# A fitted model's guesses for known or invented materials (not calculations)

According to ML-HSE06, on the structure from r2SCAN+rVV10, rhombohedral ZnGa4Sb4Te (R3) has an electronic permittivity in HSE06 of 12.8. At the ML-HSE06 hybrid DFT level, orthorhombic Li2Al2FeH10 (Cmc21) shows an electronic permittivity of 3.69. According to ML-r2SCAN meta-GGA, trigonal FeIn2S4 (P-3m1) has an electronic permittivity of 6.57. At the ML-HSE06 hybrid DFT level, orthorhombic MgFe2O4 (C2221) shows an electronic permittivity of 4.83. At the ML-r2SCAN meta-GGA level, monoclinic BeCO3 (Cc) shows an electronic permittivity by r2SCAN of 2.48. At the ML-HSE06 hybrid DFT level, tetragonal CaLa2Cu2O6 (I4/mmm) shows an electronic permittivity of 4.87. According to ML-HSE06 hybrid DFT, LaInSi3Se11 (Pnn2) has an electronic permittivity of 5.95. At the ML-HSE06 hybrid DFT level, monoclinic RbTh2(PO4)3 (C2/c) shows an electronic permittivity of 3.02. According to ML-HSE06 hybrid DFT, rhombohedral Rb15Y4Sc6Br45 (R-3c) has an electronic permittivity of 3.04. At the ML-HSE06 hybrid DFT level, monoclinic Tb2ZnSe4 (P2/m) shows an electronic permittivity of 6.26. At the ML-HSE06 hybrid DFT level, monoclinic SrV6Si3Ag2Se4S12 (P2) shows an electronic permittivity of 7.52. According to ML-r2SCANh, monoclinic Na2Ti6O13 (C2/m) has an electronic permittivity of 4.42. At the ML-HSE06 hybrid DFT level, tetragonal SrCaAl2Ge2N6 (I4/mmm) shows an electronic permittivity of 4.62. At the ML-HSE06 hybrid DFT level, triclinic Ba4AlInAg2S8 (P-1) shows an electronic permittivity of 5.10. At the ML-r2SCAN meta-GGA level, monoclinic Sr7Mg5Pt4O18 (Cm) shows an electronic permittivity by r2SCAN of 4.66. According to ML-r2SCAN meta-GGA, cubic GaAl3Sb4 (P-43m) has an electronic permittivity by r2SCAN of 11.4. According to ML-HSE06 hybrid DFT, orthorhombic BaNb2Xe5F22 (Fmmm) has an electronic permittivity of 2.29. According to ML-HSE06 hybrid DFT, orthorhombic Mg6TiPd3O14 (Cmc21) has an electronic permittivity of 4.96. At the ML-r2SCAN meta-GGA level, monoclinic Ba3AlN3 (P21/c) shows an electronic permittivity by r2SCAN of 6.55. According to ML-HSE06 hybrid DFT, trigonal LaZn3SbMo2O12 (P3m1) has an electronic permittivity of 3.92. According to ML-r2SCAN and r2SCAN+rVV10, P2RuRhS2 (P-1) has an electronic permittivity of 16.8. According to ML-HSE06 hybrid DFT, cubic CuCo4GaS8 (F-43m) has an electronic permittivity of 10.6. According to ML-r2SCAN meta-GGA, monoclinic CaNbO4 (P21/c) has an electronic permittivity of 4.31. According to ML-HSE06 hybrid DFT, cubic La2(CO3)3 (I213) has an electronic permittivity of 2.77. At the ML-r2SCAN and r2SCAN+rVV10 level, monoclinic Al4As2Se3 (Pc) shows an electronic permittivity of 6.34. At the ML-r2SCAN meta-GGA level, rhombohedral YCu3S3 (R-3) shows an electronic permittivity by r2SCAN of 8.8. According to ML-HSE06 hybrid DFT, InWO4 (P21) has an electronic permittivity of 5.82. At the ML-r2SCAN+U and HSE06 level, KV2O4(SeO3) (Pnma) shows an electronic permittivity of 3.34. At the ML-r2SCAN and r2SCAN+rVV10 level, orthorhombic CsGdMnS3 (Cmcm) shows an electronic permittivity of 4.67. At the ML-r2SCAN meta-GGA level, triclinic Mg3Ga3N5 (P1) shows an electronic permittivity by r2SCAN of 5.10. According to ML-r2SCANh, orthorhombic Cu3SnO4 (Pnnm) has an electronic permittivity of 5.52. At the ML-HSE06 hybrid DFT level, monoclinic Sr3Cu2Ru3F21 (C2/c) shows an electronic permittivity of 2.62.